These calculated values have been blurred a little, so none is exact.

For a system consisting of Sc substituting for Al or Ga at the Al0.5Ga0.5As/GaAs(001) interface (1.56 × 10¹⁴ atoms per square centimeter), the approximate HSE06 impurity segregation energy (interface minus bulk GaAs) is -0.11 eV.
What does approximate r2SCAN give for the (−/2−) CTL above the VBM of Nb on Zr's site next to a vacancy of O in monoclinic ZrO2 (P21/c)? about 4.34 eV.
For a SrFI/W0.5Mo0.5S2 van der Waals heterostructure, approximate r²SCAN+rVV10 with HSE06 band edges gives the conduction band offset ΔEc (positive if lower in Mo0.5W0.5S2) as 2.15 eV.
Density functional theory with approximate r²SCAN+rVV10 puts the work of separation W_sep for ThNi2(10-11) deposited on HoAs(100) at about 2.22 J m⁻².
System: a fluorine–vacancy defect pair (F_O–V_O) in antiferrodistortive SrTiO3 (remark: sensitive to the host's soft mode; the perfect host can distort, which the reference lacks); functional: approximate HSE06; Eb (neutral defects, > 0 is attractive): -0.4 eV.
